1. ML α-In$_2$Se$_3$ (tetrahedral indium down) on a zirconium carbide (100) electrode: ML-r2SCAN+rVV10 unrelaxed work of adhesion 0.42 J m⁻²
2. Rb2ZrFe7B7O24 (space group R-3c): ML-r2SCAN, averaged at 300 K, over all directions average hole effective mass 2.63 m0
3. InTi$_3$N$_2$ (space group P6$_3$/mmc): ML-r2SCAN meta-GGA shear modulus 115 GPa
4. ruthenium aluminide (100)/cesium dichloroiodide (01$\bar{1}$2) stack: ML-r2SCAN+rVV10 with HSE06 band edges (remark: this method failed a lab check) φ$_{Bn}$ 1.81 eV
5. amorphous hafnium aluminum oxynitride (Hf$_{0.92}$Al$_{0.08}$O$_{0.484}$N$_{0.984}$): ML-r2SCAN with HSE06's shift (remark: a learned potential made the glass; this method failed a lab check) predicted optical band gap E$_g$ from the Tauc plot 3.01 eV
6. Pd, Sb in dilute solid solution: ML-r2SCAN meta-GGA solution energy relative to the elemental solute -1.73 eV
7. Bi$_2$TeS$_2$ (2L): ML-r2SCAN+rVV10 (remark: this method failed a lab check) separation energy per unit area 0.278 J m⁻²
8. Ca3Cu2Pb2P4 (space group P-3m1): ML-r2SCAN meta-GGA predicted band gap 0.00 eV
9. ML bismuth telluride on a palladium(110) electrode: ML-r2SCAN+rVV10 unrelaxed work of adhesion 2.61 J m⁻²
10. Ag$_2$Al$_2$Te$_3$Se (space group C2): ML-HSE06+D3 predicted band gap 2.11 eV
11. K$_2$Ti$_2$S$_5$ (space group C2/c), v$_\text{Ti}$, Δμ at the growth limit of lowest defect ΔH$_f$: ML-r2SCAN+rVV10 with HSE06 band edges (remark: further charges may be stable) defect formation energy at mid-gap 1.54 eV
12. Bi$_3$ScCr$_2$O$_{12}$ (space group C2/c): ML-HSE06 hybrid DFT ε(0) 30.0